{"formula": "Hg7Ca8SnSe8S8", "sg": "Cm", "xc": "ML-HSEsol", "formation energy [eV/atom]": -1.26}
{"formula": "Fe3Ir", "sg": "R-3m", "xc": "ML-r2SCAN meta-GGA", "plasma frequency [eV]": 5.29}
{"formula": "In5S5Cl", "sg": "P2_1/m", "xc": "ML-r2SCAN meta-GGA", "shear modulus [GPa]": 18.9}
{"formula": "amorphous Mo65B27Si8", "xc": "ML-r2SCAN meta-GGA", "remark": "a learned potential made the glass", "formation energy [eV/atom]": -0.05}
{"formula": "Y5Ni2Tl2", "sg": "P31m", "xc": "ML-r2SCAN meta-GGA", "plasma frequency [eV]": 2.03}
{"formula": "Lu4Tl9As3Se15(100)", "sg": "P-43m", "xc": "ML-r2SCAN+rVV10", "surface energy [J/m2]": 0.34}
{"formula": "MgAlCrS4", "sg": "Imma", "xc": "ML-r2SCAN meta-GGA", "remark": "without LO-TO splitting", "highest zone-center phonon frequency [cm-1]": 413}
{"formula": "amorphous As45Te43Se12", "xc": "an ML model of a learned potential", "density [g/cm³]": 5.13}